ML-DFT-r2SCAN gives the (111) surface plane of cubic NiZn (Fd3̄m) an E_ads of CO (r2SCAN) of -1.88 eV.
an ML model of the study of adsorption in HSE06+D4 (starting from r2SCAN's structures) gives the (010) surface plane of orthorhombic LaAlO₃ (Pna2₁) an energy change on fluorine adsorption using the HSE06 hybrid functional with Grimme's D4 dispersion of -0.12 eV.